Estimates, from a fitted model

compound | ML-estimated band gap energy [electron volts]
Ba4Ga3.99Cr0.01SnSe12 [P-421c] 2.08
In2CuAg0.95Na0.05Se4 1.09
Sr6MnSiNiO11 2.09
BeB2O4 9.47
BiFe0.99Ni0.01O3 [R3c] 2.23
VAg3O2Se2 1.21
BaCu2Si0.97Ge0.03Te4 1.38
BaCsPSe4 2.85
KCa4(LaO3)3 5.40
SnH5CI2.07Br0.93N2 1.80
Cs2SnI5.3Br0.7 1.26
orthorhombic ordered K0.5Li0.5GaSe2 [Cmcm] 2.80
BAs0.9P0.1 1.82
Mo0.11W0.89S2 2.09
Na3SbS3.84Se0.16 2.68
Hf2Pr2S7 1.51
Mg0.006Si0.026Sn0.002Ge0.966 0.75
PtK2O2 2.12
Cd0.93Ga0.07O 2.73
Bi2S2.88Se0.12 1.19
hexagonal In2Se1.5Te1.5 [P6_1] 1.41
Nd2Si3Ru2Se3S10 1.63
Li2Na3SiP3 2.19
Al6Zn4TeO12 4.81
CsGa0.95In0.05S3 2.86
hexagonal BeK6Te4 [P6_3mc] 2.80
RbLi2O3H3 5.93
Si3Bi2S9 1.91
Pr2KHO3 3.87
CaErCuSe3 [Pnma] 2.05
Zn0.17Mn0.83Ga2Se4 2.52
CaSi0.8S1.2 1.80